Output of a DFT surrogate for possibly hypothetical materials

With ML-DFT (PBEsol), we obtain for Na$_3$C$_6$Se (P2$_1$/m) a predicted band gap E$_g$ of 0.0 eV.